Estimates from a network trained on simulations

formula, symmetry, method, predicted energy gap [eV]
C14H11Cl2N3O2, P-1, ML-HSE06, 3.42
CsZr2(PO4)3, R-3c, ML-evGW0, 8.28
Ca6Ge2N, Fm-3m, ML-HSE06, 0.00
YAgSn2Se4, P2/m, ML-HSE06, 0.68